Surrogate-model predictions

Si2N2O (Cmc21), C on N's site next to Ga on O's site | ML-estimated HSE06 (remark: shallow levels aren't counted) | thermodynamic +2/+1 level above the valence band: 1.49 eV
β-Si3N4 (P63/m), one Zr atom in place of a host Si atom immediately neighbouring Ti on the Si sublattice | estimated HSE06 (remark: shallow levels aren't counted) | -2/-3 level, VBM-referenced: 5.52 eV